# Properties predicted by machine learning for real and hypothetical materials (not calculations)

ML-r2SCAN+U run on LaCr2PS3O4 (space group P1) finished: bulk modulus B0 = 60 GPa
ML-r2SCAN+rVV10 run on Ag2MgSiO4 (space group I-4) finished: bulk modulus B0 = 114 GPa
ML-r2SCAN run on Tm2Ni12P7 (space group P-6) finished: bulk modulus B0 = 189 GPa
ML-r2SCAN run on Mg2Sc5Mn3Fe (space group Immm) finished: bulk modulus B0 = 57 GPa
ML-r2SCAN run on TiSn2GeO6 (space group R3m) finished: bulk modulus B0 = 89 GPa
ML-r2SCAN run on Sc3NiNb2Al3 (space group P-62m) finished: bulk modulus B0 = 111 GPa
ML-r2SCAN run on La4Co3Ga16 (space group P4/mmm) finished: bulk modulus B0 = 85 GPa
ML-r2SCAN run on Y2Pt2GeGa3 (space group Cm) finished: bulk modulus B0 = 115 GPa
ML-r2SCAN run on La2Ti12Al3Sn10Pt (space group Cmmm) finished: bulk modulus B0 = 102 GPa
ML-r2SCAN run on Sr6CaSi8N6 (space group P63/mmc) finished: bulk modulus B0 = 79 GPa
ML-r2SCAN run on SrMgNb4O8 (space group Cmce) finished: bulk modulus B0 = 166 GPa
ML-r2SCAN run on Al5P3Te3 (space group Cm) finished: bulk modulus B0 = 56 GPa
ML-r2SCAN run on K24Mo11O45 (space group Pm) finished: bulk modulus B0 = 26 GPa
ML-PBEsol run on CaLa14In56NiPt7 (space group P4mm) finished: bulk modulus B0 = 65 GPa
ML-r2SCAN run on IrW7 (space group P21/m) finished: bulk modulus B0 = 333 GPa
ML-r2SCAN+U run on CaNiPt2O6 (space group Cmmm) finished: bulk modulus B0 = 202 GPa
ML-r2SCAN+rVV10 run on Bi(BO3)(TeO3) (space group P21) finished: bulk modulus B0 = 77 GPa
ML-r2SCAN run on CaIr3CuZn (space group P-6m2) finished: bulk modulus B0 = 177 GPa
ML-r2SCAN+rVV10 run on Y3AlBa2 (space group Immm) finished: bulk modulus B0 = 25 GPa
ML-r2SCAN+rVV10 run on Y2Ti3Sn2Ir2 (space group P4/mbm) finished: bulk modulus B0 = 119 GPa
ML-r2SCAN+D4 run on IrSb24P7S48 (space group Cm) finished: bulk modulus B0 = 23 GPa
ML-r2SCAN run on KNa4Au3S4 (space group Cmmm) finished: bulk modulus B0 = 27 GPa
ML-r2SCAN+D4 run on Mg7Hf(BO3)6 (space group R-3) finished: bulk modulus B0 = 134 GPa
ML-r2SCAN+rVV10 run on C8H20BNaO4 (space group P21212) finished: bulk modulus B0 = 12 GPa